{"formula": "Ga17Mg2", "sg": "R-3m, rhombohedral", "xc": "ML-r²SCAN", "400–700 nm absorption cross section per volume of a sphere in water in the small-particle limit [μm²/μm³]": 3.53}
{"formula": "BaCaTeS", "sg": "R3m", "xc": "ML-r2SCAN+rVV10 and r2SCAN", "maximum polar-mode LO frequency ωLO [cm-1]": 261}
{"formula": "BaBiO4B", "sg": "Pnma, orthorhombic", "xc": "ML-r2SCAN+rVV10", "VB1–VB2 splitting [eV]": 0.000}
{"formula": "TiFe3Lu3SrO12", "sg": "R3, rhombohedral", "xc": "ML-r²SCAN", "spin wave (SW) bandwidth WSW [meV]": 91}
{"formula": "Ru2H", "sg": "Pnma, orthorhombic", "xc": "ML-r²SCAN", "bulk modulus B [GPa]": 296}
{"formula": "C9H9N3O5", "sg": "P-1", "xc": "ML-HSE", "predicted lowest direct bandgap [eV]": 3.09}
{"formula": "tetramanganese nitride", "sg": "I41md, tetragonal", "xc": "ML-r²SCAN", "crystallographic density Dx [g cm⁻³]": 6.25}
{"formula": "Na2CsCoV2O8", "sg": "C2", "xc": "ML-r2SCAN+U", "average acoustic velocity [km s⁻¹]": 2.79}
{"formula": "Pd2Th", "sg": "P6/mmm, hexagonal", "xc": "ML-r²SCAN", "C12 [GPa]": 131}
{"formula": "MgSeO4", "sg": "Pnma", "xc": "ML-r²SCAN", "maximum polar-mode LO frequency ωLO [cm-1]": 993}
{"formula": "Sr4Mn3O10", "sg": "Cmce", "case": "at 300 K", "xc": "ML-r2SCAN+U", "coherence contribution to lattice thermal conductivity in percent": 29.7}
{"formula": "GaPt5Si", "sg": "Cmcm, orthorhombic", "xc": "ML-r²SCAN", "Im ε_inter at ħω = 5 eV": 7.37}
{"formula": "TiZnAl", "sg": "Cmcm", "xc": "ML-r²SCAN", "imaginary part of the dielectric function at 633 nm": 20.8}
{"formula": "Al2O4", "sg": "P-1, triclinic", "xc": "ML-r2SCAN with spin–orbit coupling", "conduction band spin-splitting energy [meV]": 0.0}
{"formula": "PbNbMnCeF12", "sg": "Immm, orthorhombic", "xc": "ML-r2SCAN+U shifted to the HSE06 gap", "Abbe no.": 46.0}
{"formula": "ZnSe (001)/Au3Cu interface", "xc": "ML-r2SCAN with HSE06 band edges", "remark": "this method failed a lab check", "p-type Schottky barrier [eV]": 1.00}